Machine-learning estimates, not calculations

With estimated r²SCAN+rVV10, we obtain for orthorhombic ZrGeTe4(010) covered by bcc Nb(100) (remark: this method failed a lab check: work of separation) an interface separation energy of 2.62 J/m².
With estimated r²SCAN+rVV10, we obtain for orthorhombic HfSi(001) covered by orthorhombic Nb5B6(010) an interface separation energy of 3.88 J/m².
Calculations on hexagonal LiO(10-10) covered by rhombohedral SnSb2Te4(0001) with estimated r²SCAN+rVV10 yield an interface separation energy of 0.26 J/m².
Calculations on orthorhombic CrB(111) covered by hexagonal Hf2S(0001) with estimated r²SCAN+rVV10 yield an interface separation energy of 4.61 J/m².